Calculated results with some random noise added

We ran approximate HSE06 on the nearest-neighbour configuration of Be substituting for Si and the Be-on-Si substitution in 4H-SiC (remark: Be_Si–Be_Si(-4) may not be converged; Be_Si–Be_Si can rearrange into a lower defect) and found that its -3/-4 level relative to the VBM is 2.33 eV.

When a copper atom at an interstitial site beside germanium replacing a silicon atom in α-quartz SiO2 (P3221) is calculated with approximate HSE06, the +2/+1 level, VBM-referenced is 1.59 eV.